According to ML-r2SCAN meta-GGA, crystalline SbTa/a-HfSiO₄, with 4.5 O/nm² at the interface (remark: a learned potential made the glass) has an unrelaxed W_sep of 1.16 J m-2.

At the ML-r2SCAN meta-GGA level, largely disordered Ni₃Sr/a-ZrO₂ (remark: a learned potential made the glass) shows an unrelaxed W_sep of 3.04 J m-2.